Surrogate-model predictions for real and hypothetical materials (not first-principles results):

compound & functional & Schottky barrier height for electrons [eV] \\
\hline
Sb(0001) on BAs(110) (zinc blende structure) & ML-r2SCAN+rVV10 with HSE06 band edges & 1.29 \\
HfSiO4(100) (zircon structure)–Tl(0001) interface & ML-r2SCAN+rVV10 with HSE06 band edges & 2.10 \\
Ta3N5(110) (pseudobrookite structure)–Rh(111) interface & ML-r2SCAN+rVV10 with HSE06 band edges & 0.74 \\
CoAl(110) on BaO-ended BaTiO3(001) (cubic perovskite structure) & ML-r2SCAN+rVV10 with HSE06 band edges & 1.60 \\
Al-terminated LiAlO2(101) (γ-LiAlO2 structure)–Hf(0001) interface & ML-r2SCAN+rVV10 with HSE06 band edges & 2.36 \\
Li3PO4(110) (lithiophosphate structure)–Pd(111) interface & ML-r2SCAN+rVV10 with HSE06 band edges & 5.18 \\
BeAl2O4(100) (olivine structure)–K(110) interface & ML-r2SCAN+rVV10 with HSE06 band edges & 3.82 \\
BeAl2O4(100) (olivine structure)–Pt(111) interface & ML-r2SCAN+rVV10 with HSE06 band edges & 5.93 \\